Estimated by a model fitted to DFT

Q: What does ML-predicted r2SCAN+rVV10 give for Cmcm YGe(010) on Im-3m Ta(110)?
A: The work of separation (WoS) is 3.39 J m-2.

Task: estimate the ML-predicted r2SCAN+rVV10 result for RuS2(100) covered by HfSi2(010) (remark: this method failed a lab check: work of separation).
Answer: work of separation (WoS) 2.74 J m-2

Q: What does ML-predicted r2SCAN+rVV10 give for LiAlGe(110) covered by BaBiO3(10-1)?
A: The work of separation (WoS) is 2.84 J m-2.

Task: estimate the ML-predicted r2SCAN+rVV10 result for I4/mmm Hf3Te2(001) on I-4 Cu2ZnSnS4(100) (remark: this method failed a lab check: work of separation).
Answer: work of separation (WoS) 0.58 J m-2

Task: estimate the ML-predicted r2SCAN+rVV10 result for Nb3Pt(111) covered by Tm(0001).
Answer: work of separation (WoS) 3.73 J m-2

Q: What does ML-predicted r2SCAN+rVV10 give for Si(111) covered by Al(100) (remark: this method failed a lab check: work of separation)?
A: The work of separation (WoS) is 2.19 J m-2.

Q: What does ML-predicted r2SCAN+rVV10 give for Fm-3m Cu(100) on Fm-3m Ir(111)?
A: The work of separation (WoS) is 4.21 J m-2.

Q: What does ML-predicted r2SCAN+rVV10 give for FeSi(100) covered by HfPdSn(100)?
A: The work of separation (WoS) is 2.94 J m-2.